Ga4Rh5V [P4/mmm] by ML-r²SCAN => elastic tensor component C13 174 GPa
Ti2MnPd [P4/mmm] by ML-r²SCAN => elastic tensor component C13 120 GPa
Y5ScN [P4/mmm] by ML-r²SCAN => elastic tensor component C13 38 GPa
CuHPO4 [R-3] by ML-r²SCAN => elastic tensor component C13 30 GPa
NiTaTi [Cmcm] by ML-r²SCAN => elastic tensor component C13 140 GPa
Y2AlSr3 [P6/mmm] by ML-r²SCAN => elastic tensor component C13 12 GPa
Ti4RuB [P4/mcc] by ML-r²SCAN => elastic tensor component C13 110 GPa
MgSi6Sn2O26 [P-42m] by ML-r2SCAN+U => elastic tensor component C13 30 GPa
Sn2Ni2Sr [P4/nmm] by ML-r²SCAN => elastic tensor component C13 70 GPa
Sc6SiO5 [C2/m] by ML-r²SCAN => elastic tensor component C13 96 GPa
Zn2CuY3 [P4/mmm] by ML-r²SCAN => elastic tensor component C13 49 GPa
Ru4Sc3Ge [P4/mmm] by ML-r²SCAN => elastic tensor component C13 113 GPa